According to ML-DFT (r2SCAN), CaYPdAg [F-43m] has a bulk modulus B of 67 GPa. According to ML-DFT (r2SCAN), CsH2AsO4 [Fdd2] (for T = 300 K) has an isotope-pure lattice thermal conductivity (LTC) of 0.9 W/mK. According to ML-DFT (r2SCAN), Zr4O11H6 [C2] has an average electron effective mass of 3 m_0. According to ML-r²SCAN+U, with HSE06's ε∞, La2Fe4W7O30 [P21/m] has an εs of 12. At the ML-DFT (r2SCAN) level, the (011) surface of YMg10Zn2 [Fmmm] shows a surface energy per unit area of 0.9 J m-2. At the ML-DFT (r2SCAN) level, the Ir2MnAl (100) surface [Fm-3m] shows an electron work function of 4.3 eV. According to ML-HSE06 + SOC, In0.6875Al0.1875Ga0.125P/Al0.3125Ga0.6875As0.1875P0.8125 on a (001) GaAs substrate (remark: this method failed a lab check) has a conduction band offset (Al0.3125Ga0.6875As0.1875P0.8125 relative to In0.6875Al0.1875Ga0.125P) of -0.1 eV. At the ML-DFT (r2SCAN) level, the neutral Vac(O) defect in Ba7Ta8O24 [P-3m1] (in the oxygen-rich limit) shows a formation energy E_f of 6.7 eV. At the ML-DFT (r2SCAN) level, Cs2TlCa2F7 [I4/mmm] shows an estimated bandgap of 5.7 eV. According to an ML model of a dielectric-dependent hybrid + SOC, La0.5Y0.5ScO3/Y0.5Bi0.5Sc0.25Lu0.75O3 on SrSnO3(001) (remark: this method failed a lab check) has a conduction band offset (Y0.5Bi0.5Sc0.25Lu0.75O3 relative to La0.5Y0.5ScO3) of -1.0 eV. According to ML-DFT (r2SCAN), the a-SiO2/a-HfO2 interface with Ti–Po oxide interlayer (cation ratio 75:25) (remark: a learned potential made the glass; this method failed a lab check; the HfO2 is largely crystalline) has a threshold-voltage change (ΔVTH) of -0.57 V. According to ML-r²SCAN+rVV10, amorphous hafnium silicon aluminum oxide (Si/(Hf+Si+Al) = 0.26, Al/(Hf+Si+Al) = 0.11) (remark: a learned potential made the glass) has an energy of formation of -3.5 eV atom⁻¹. According to ML-r²SCAN+rVV10, CsAlSb2Se6S [C2] has an average electron effective mass of 0.7 m_0. At the ML-HSE06 + SOC level, CdTe/Al0.875Ga0.125As0.9375Sb0.0625 on a (001) AlP substrate (remark: this method failed a lab check) shows a valence band offset (CdTe relative to Al0.875Ga0.125As0.9375Sb0.0625) of 0.8 eV. At the ML-DFT (r2SCAN) level, RbPbAsO4 [P21/m] (remark: without LO-TO splitting) shows a highest-frequency Γ mode without LO–TO splitting of 833 cm⁻¹. According to ML-r²SCAN+rVV10, 1L-Bi2Se3 in contact with Tl (10-10) has an unrelaxed separation energy per unit area of 0.5 J m-2.